ML estimates for known or invented materials (not simulated directly).

We ran ML-DFT (r2SCAN) on Mn$_2$N$_5$ [C2/m] and found that its compressional wave velocity is 5.78 km s⁻¹.
We ran ML-DFT (r2SCAN) on Sr4Ta2O9 [P63/m] and found that its compressional wave velocity is 5.02 km s⁻¹.
When SrRuBN [P4/nmm] is calculated with ML-DFT (r2SCAN), the compressional wave velocity is 5.89 km s⁻¹.
We ran ML-DFT (r2SCAN) on Ni$_2$CoSe$_4$ [Imma] and found that its compressional wave velocity is 4.67 km s⁻¹.
When HfAsRu₃Rh₂ [P3̄m1, no. 164] is calculated with ML-DFT (r2SCAN), the compressional wave velocity is 5.47 km s⁻¹.
When Ga7ZnAl2 [I4/mmm] is calculated with ML-DFT (r2SCAN), the compressional wave velocity is 3.91 km s⁻¹.
When Na2In2GeTe6 [Cc] is calculated with ML-r²SCAN+rVV10, the compressional wave velocity is 2.37 km s⁻¹.
We ran ML-r²SCAN+rVV10 on C10H6Br4Cl2SeN2 [P-4b2] and found that its compressional wave velocity is 2.96 km s⁻¹.
When SrSc$_2$Ag$_9$ [P$\bar{6}$m2] is calculated with ML-DFT (r2SCAN), the compressional wave velocity is 3.67 km s⁻¹.
When Y$_2$Ni$_4$ZnGa$_3$ [P$\bar{4}$m2] is calculated with ML-DFT (r2SCAN), the compressional wave velocity is 4.65 km s⁻¹.
We ran ML-r²SCAN+rVV10 on LaOsP [P4/nmm] and found that its compressional wave velocity is 3.99 km s⁻¹.
We ran ML-DFT (r2SCAN) on Ba$_3$PbO$_4$ [P4/ncc] and found that its compressional wave velocity is 3.59 km s⁻¹.